* NaCuTe2 (P4/nmm), neutral vacant copper site (Va_Cu), Cu-rich growth conditions: ML-r2SCAN+rVV10 energy of formation 0.44 eV
* A15 Nb3In, neutral vacant niobium site (Va_Nb), Nb-rich growth conditions: ML-r²SCAN energy of formation 1.85 eV
* Cs3K2SnP3 (P2_1/c), neutral vacant potassium site (Va_K), K-rich growth conditions: ML-r2SCAN+rVV10 energy of formation 1.62 eV
* CaAcAl3O7 (Cmm2), neutral vacant calcium site (Va_Ca), Ca-rich growth conditions: ML-r²SCAN energy of formation 10.55 eV
* Sr2Ga2GeO7 (P2_1), neutral vacant oxygen site (Va_O), O-rich growth conditions: ML-r2SCAN+rVV10 energy of formation 3.73 eV
* Li4Zr3S8 (R-3m), neutral vacant sulfur site (Va_S), S-rich growth conditions: ML-r²SCAN energy of formation 3.41 eV
* MgSn2(BO3)2(CO3)2 (Cm), neutral O vacancy, O-rich: ML-r2SCAN+rVV10 energy of formation 3.40 eV
* LiBC2O6 (P-1), neutral vacant lithium site (Va_Li), Li-rich growth conditions: ML-r²SCAN energy of formation 6.39 eV
* Pd3ThS4 (Pm-3n), neutral vacant thorium site (Va_Th), Th-rich growth conditions: ML-r²SCAN energy of formation 6.19 eV
* tantalum monoboride (TaB) (Cmcm), neutral vacant boron site (Va_B), B-rich growth conditions: ML-r²SCAN energy of formation 2.87 eV
* Cs2CoCrS4 (Fddd), neutral vacant sulfur site (Va_S), S-rich growth conditions: ML-r2SCAN+rVV10 energy of formation 2.75 eV
* BaAg2SnTe4 (I222), neutral vacant tin site (Va_Sn), Sn-rich growth conditions: ML-r²SCAN energy of formation 1.72 eV
* Th2Ti3AlGe2N2 (P-6m2), neutral vacant nitrogen site (Va_N), N-rich growth conditions: ML-r²SCAN energy of formation 4.30 eV
* VIn2Te3HSe (P-4m2), neutral vacant selenium site (Va_Se), Se-rich growth conditions: ML-r2SCAN+rVV10 energy of formation 2.62 eV
* Fe5PbB2 (I4/mcm), neutral vacant lead site (Va_Pb), Pb-rich growth conditions: ML-r²SCAN energy of formation 0.81 eV
* SrCa2CdO4 (R-3m), neutral vacant strontium site (Va_Sr), Sr-rich growth conditions: ML-r²SCAN energy of formation 8.43 eV
* (VO)2(SeO3)3 (P21/c), neutral O vacancy, O-rich: ML-r²SCAN energy of formation 1.93 eV
* Cu9Si5 (P6_3/m), neutral vacant copper site (Va_Cu), Cu-rich growth conditions: ML-r²SCAN energy of formation 0.19 eV
* Sm2SeCl4 (C2/c), neutral vacant chlorine site (Va_Cl), Cl-rich growth conditions: ML-r²SCAN energy of formation 4.42 eV
* Sr2ZnAs2 (Ibam), neutral vacant strontium site (Va_Sr), Sr-rich growth conditions: ML-r2SCAN+rVV10 energy of formation 4.10 eV
* Tl3PmSe3 (P2_1/m), neutral vacant promethium site (Va_Pm), Pm-rich growth conditions: ML-r2SCAN+rVV10 energy of formation 7.22 eV
* Ag2ZnSiS4 (Pc), neutral vacant sulfur site (Va_S), S-rich growth conditions: ML-r2SCAN+rVV10 energy of formation 2.57 eV
* nickel dioxide (NiO2) (P-3m1), neutral vacant nickel site (Va_Ni), Ni-rich growth conditions: ML-r2SCAN+rVV10 energy of formation 6.07 eV
* BaNb4O6 (P4/mmm), neutral Ba vacancy, Ba-rich: ML-r²SCAN energy of formation 3.99 eV
* lanthanum rhodate (LaRhO3) (R-3c), neutral vacant oxygen site (Va_O), O-rich growth conditions: ML-r²SCAN energy of formation 3.64 eV
* CoNiAs (P4/nmm), neutral vacant nickel site (Va_Ni), Ni-rich growth conditions: ML-GGA-PBEsol energy of formation 0.45 eV
* Sr9Al3GaCu3 (R32), neutral vacant gallium site (Va_Ga), Ga-rich growth conditions: ML-r²SCAN energy of formation 1.22 eV
* LuSc5N6 (C2/m), neutral vacant nitrogen site (Va_N), N-rich growth conditions: ML-r²SCAN energy of formation 3.05 eV
* Ba3SnGe2O8 (P-3m1), neutral Ba vacancy, Ba-rich: ML-r²SCAN energy of formation 5.73 eV
* K5Ba2Sn2Te7 (R3m), neutral vacant tellurium site (Va_Te), Te-rich growth conditions: ML-HSE energy of formation 1.38 eV
* Zr2Sb2H (P-4m2), neutral vacant zirconium site (Va_Zr), Zr-rich growth conditions: ML-r2SCAN+rVV10 energy of formation 2.15 eV
* ordered Mg0.5Cd0.5Te (R3m), neutral vacant tellurium site (Va_Te), Te-rich growth conditions: ML-r2SCAN+rVV10 energy of formation 2.97 eV